{"compound": "glassy Sr-B-Ta-Si-O (cation ratio Sr:B:Ta:Si = 80:11:5:4)", "method": "ML-r2SCAN+rVV10", "remark": "a learned potential made the glass", "density [g/cm³]": 4.6}
{"compound": "glassy Ca-La-O (cation ratio Ca:La = 93:7)", "method": "ML-r2SCAN+rVV10", "remark": "a learned potential made the glass", "density [g/cm³]": 3.2}
{"compound": "amorphous Zn43In37Sn20 oxide", "method": "ML-r2SCAN+rVV10", "remark": "a learned potential made the glass", "density [g/cm³]": 6.4}
{"compound": "amorphous Sb25As31Te44", "method": "ML-r2SCAN+rVV10", "remark": "a learned potential made the glass", "density [g/cm³]": 5.6}